CdSe/InAs on Zn0.125Cd0.875Se(001) was studied in ML-HSE06 + SOC (remark: this method failed a lab check), where its conduction band lineup (second layer measured from the first layer) equals -0.26 eV. Within ML-HSE06 + SOC, the In₀.₁₂₅Ga₀.₈₇₅Sb/AlAs₀.₃₁₂₅P₀.₁₈₇₅Sb₀.₅ interface, (001) orientation, at the in-plane lattice constant of InAs₀.₈₁₂₅P₀.₁₈₇₅ (remark: this method failed a lab check) is found to have a conduction band lineup (second layer measured from the first layer) of 0.02 eV. the In₀.₀₆₂₅Al₀.₉₃₇₅As₀.₄₃₇₅P₀.₅₆₂₅/In₀.₆₈₇₅Al₀.₀₆₂₅Ga₀.₂₅As₀.₃₇₅P₀.₆₂₅ interface, (110) orientation, at the in-plane lattice constant of GaSb was studied in ML-HSE06 + SOC (remark: this method failed a lab check), where its conduction band lineup (second layer measured from the first layer) equals -0.37 eV. the MgSe₀.₁₂₅Te₀.₈₇₅/MgTe interface, (110) orientation, at the in-plane lattice constant of CdTe was studied in ML-HSE06 + SOC (remark: this method failed a lab check), where its conduction band lineup (second layer measured from the first layer) equals 0.21 eV. Within ML-HSE06 + SOC, Al0.125Ga0.875As/ZnSe0.8125Te0.1875 on MgSe0.5625Te0.4375(110) (remark: this method failed a lab check) is found to have a conduction band lineup (second layer measured from the first layer) of 0.45 eV. Within ML-HSE06 + SOC, the Al₀.₈₇₅Ga₀.₁₂₅P/Zn₀.₆₈₇₅Cd₀.₃₁₂₅S₀.₃₇₅Se₀.₆₂₅ interface, (110) orientation, at the in-plane lattice constant of Ge (remark: this method failed a lab check) is found to have a conduction band lineup (second layer measured from the first layer) of -0.21 eV. Within ML-HSE06 + SOC, the In₀.₈₁₂₅Ga₀.₁₈₇₅As/In₀.₃₇₅Al₀.₃₇₅Ga₀.₂₅As interface, (001) orientation, at the in-plane lattice constant of In₀.₂₅Al₀.₇₅As (remark: this method failed a lab check) is found to have a conduction band lineup (second layer measured from the first layer) of 0.57 eV. GaAs0.5Sb0.5/InAs0.25P0.75 on InP(001) was studied in ML-HSE06 + SOC (remark: this method failed a lab check), where its conduction band lineup (second layer measured from the first layer) equals -0.28 eV. the AlAs₀.₇₅P₀.₂₅/AlP interface, (001) orientation, at the in-plane lattice constant of AlAs₀.₉₃₇₅P₀.₀₆₂₅ was studied in ML-HSE06 + SOC (remark: this method failed a lab check), where its conduction band lineup (second layer measured from the first layer) equals -0.32 eV. Within ML-HSE06 + SOC, the Al₀.₆₈₇₅Ga₀.₃₁₂₅As₀.₂₅Sb₀.₇₅/In₀.₈₇₅Al₀.₁₂₅As₀.₅P₀.₅ interface, (001) orientation, at the in-plane lattice constant of GaAs (remark: this method failed a lab check) is found to have a conduction band lineup (second layer measured from the first layer) of -0.30 eV. the AlAs₀.₇₅P₀.₂₅/AlAs₀.₅P₀.₅ interface, (001) orientation, at the in-plane lattice constant of GaAs was studied in ML-HSE06 + SOC (remark: this method failed a lab check), where its conduction band lineup (second layer measured from the first layer) equals -0.12 eV. Within ML-HSE06 + SOC, the In₀.₀₆₂₅Ga₀.₉₃₇₅As₀.₁₂₅P₀.₈₇₅/GaAs interface, (001) orientation, at the in-plane lattice constant of In₀.₅Al₀.₅As (remark: this method failed a lab check) is found to have a conduction band lineup (second layer measured from the first layer) of -0.17 eV. In0.75Al0.25As/InAs0.375P0.625 on GaSb(110) was studied in ML-HSE06 + SOC (remark: this method failed a lab check), where its conduction band lineup (second layer measured from the first layer) equals -0.06 eV. Within ML-HSE06 + SOC, Ge/GaAs0.875P0.125 on GaAs0.875P0.125(110) (remark: this method failed a lab check) is found to have a conduction band lineup (second layer measured from the first layer) of 0.09 eV. Within ML-HSE06 + SOC, the Si₀.₅₆₂₅Ge₀.₄₃₇₅/Ge interface, (001) orientation, at the in-plane lattice constant of GaAs (remark: this method failed a lab check) is found to have a conduction band lineup (second layer measured from the first layer) of 0.34 eV. Within ML-HSE06 + SOC, the AlAs₀.₇₅P₀.₁₂₅Sb₀.₁₂₅/Al₀.₆₈₇₅Ga₀.₃₁₂₅Sb interface, (001) orientation, at the in-plane lattice constant of In₀.₃₇₅Al₀.₆₂₅Sb (remark: this method failed a lab check) is found to have a conduction band lineup (second layer measured from the first layer) of 0.77 eV. Within ML-HSE06 + SOC, GaAs0.375Sb0.625/AlAs on InP(001) (remark: this method failed a lab check) is found to have a conduction band lineup (second layer measured from the first layer) of 0.02 eV. the Hg₀.₆₂₅Zn₀.₃₇₅S₀.₈₁₂₅Te₀.₁₈₇₅/Zn₀.₀₆₂₅Cd₀.₅Mg₀.₄₃₇₅S₀.₆₂₅Se₀.₃₇₅ interface, (001) orientation, at the in-plane lattice constant of GaAs was studied in ML-HSE06 + SOC (remark: this method failed a lab check), where its conduction band lineup (second layer measured from the first layer) equals 0.97 eV. the In₀.₁₂₅Ga₀.₈₇₅Sb/MgSe₀.₂₅Te₀.₇₅ interface, (001) orientation, at the in-plane lattice constant of InP was studied in ML-HSE06 + SOC (remark: this method failed a lab check), where its conduction band lineup (second layer measured from the first layer) equals 0.37 eV. Within ML-HSE06 + SOC, the Al₀.₈₇₅Ga₀.₁₂₅P₀.₅₆₂₅Sb₀.₄₃₇₅/GaAs₀.₉₃₇₅P₀.₀₆₂₅ interface, (110) orientation, at the in-plane lattice constant of Ge (remark: this method failed a lab check) is found to have a conduction band lineup (second layer measured from the first layer) of 0.16 eV. In0.1875Ga0.8125As0.9375P0.0625/In0.625Al0.375As0.75P0.25 on In0.4375Ga0.5625Sb(001) was studied in ML-HSE06 + SOC (remark: this method failed a lab check), where its conduction band lineup (second layer measured from the first layer) equals 0.50 eV. the Al₀.₃₇₅Ga₀.₆₂₅As/Zn₀.₆₂₅Cd₀.₃₇₅S interface, (001) orientation, at the in-plane lattice constant of GaAs was studied in ML-HSE06 + SOC (remark: this method failed a lab check), where its conduction band lineup (second layer measured from the first layer) equals -0.51 eV. Within ML-HSE06 + SOC, the GaAs₀.₀₆₂₅P₀.₉₃₇₅/Al₀.₀₆₂₅Ga₀.₉₃₇₅P interface, (001) orientation, at the in-plane lattice constant of GaAs (remark: this method failed a lab check) is found to have a conduction band lineup (second layer measured from the first layer) of -0.04 eV. the In₀.₄₃₇₅Ga₀.₅₆₂₅As/AlAs₀.₅₆₂₅Sb₀.₄₃₇₅ interface, (001) orientation, at the in-plane lattice constant of Al₀.₉₃₇₅Ga₀.₀₆₂₅As was studied in ML-HSE06 + SOC (remark: this method failed a lab check), where its conduction band lineup (second layer measured from the first layer) equals 0.43 eV. the Si₀.₄₀₆₂₅Ge₀.₅₃₁₂₅Sn₀.₀₆₂₅/Ge interface, (001) orientation, at the in-plane lattice constant of Si₀.₇₅Ge₀.₂₅ was studied in ML-HSE06 + SOC (remark: this method failed a lab check), where its conduction band lineup (second layer measured from the first layer) equals 0.20 eV. Within ML-HSE06 + SOC, the Hg₀.₁₈₇₅Cd₀.₀₆₂₅Mg₀.₇₅S₀.₈₇₅Se₀.₁₂₅/ZnSe interface, (001) orientation, at the in-plane lattice constant of Hg₀.₅Zn₀.₅S (remark: this method failed a lab check) is found to have a conduction band lineup (second layer measured from the first layer) of 0.32 eV. Within ML-HSE06 + SOC, the Hg₀.₃₁₂₅Mg₀.₆₈₇₅Se/In₀.₆₈₇₅Al₀.₃₁₂₅As₀.₃₇₅P₀.₆₂₅ interface, (001) orientation, at the in-plane lattice constant of InP (remark: this method failed a lab check) is found to have a conduction band lineup (second layer measured from the first layer) of 0.33 eV. Within ML-HSE06 + SOC, the Zn₀.₁₈₇₅Cd₀.₁₂₅Mg₀.₆₈₇₅S/Zn₀.₁₈₇₅Mg₀.₈₁₂₅S₀.₃₁₂₅Se₀.₄₃₇₅Te₀.₂₅ interface, (001) orientation, at the in-plane lattice constant of MgS (remark: this method failed a lab check) is found to have a conduction band lineup (second layer measured from the first layer) of 0.10 eV. Within ML-HSE06 + SOC, In0.875Ga0.125Sb/In0.5Al0.125Ga0.375Sb on Cd0.625Mg0.375Te(110) (remark: this method failed a lab check) is found to have a conduction band lineup (second layer measured from the first layer) of 0.02 eV. the Al₀.₁₂₅Ga₀.₈₇₅As₀.₃₇₅Sb₀.₆₂₅/Hg₀.₆₂₅Cd₀.₃₇₅S interface, (001) orientation, at the in-plane lattice constant of GaSb was studied in ML-HSE06 + SOC (remark: this method failed a lab check), where its conduction band lineup (second layer measured from the first layer) equals -0.80 eV. In0.25Al0.125Ga0.625As/Al0.125Ga0.875As0.125P0.875 on GaAs(001) was studied in ML-HSE06 + SOC (remark: this method failed a lab check), where its conduction band lineup (second layer measured from the first layer) equals 0.16 eV. Within ML-HSE06 + SOC, the In₀.₅₆₂₅Al₀.₄₃₇₅As₀.₇₅P₀.₂₅/In₀.₃₇₅Al₀.₆₂₅As interface, (001) orientation, at the in-plane lattice constant of InP (remark: this method failed a lab check) is found to have a conduction band lineup (second layer measured from the first layer) of 0.16 eV.